formula; space group; method; bulk elastic modulus [GPa]
hexagonal CsNi3In5; P6/mmm; ML-r2SCAN+rVV10; 38.1